{"formula": "a-Ge0.35Sb0.21Te0.14Se0.3", "xc": "ML-r2SCAN with HSE06's shift", "remark": "a learned potential made the glass; this method failed a lab check", "predicted Tauc gap [eV]": 0.53}
{"formula": "monoclinic Ca4Y2ZnCu6Pd6", "sg": "C2/c", "xc": "ML-r2SCAN meta-GGA", "predicted band gap [eV]": 0.00}
{"formula": "FeTaO4", "sg": "I41md", "case": "(100) surface", "xc": "an ML model of the study of adsorption in HSE06+D4 (starting from r2SCAN's structures)", "ΔE_ads(OH) at the HSE06-D4 level [eV]": 1.41}
{"formula": "hexagonal HfTa2W2B4N3(11-20) slab", "sg": "P-6m2", "xc": "ML-DFT (PBEsol)", "surface formation energy [J m⁻²]": 3.38}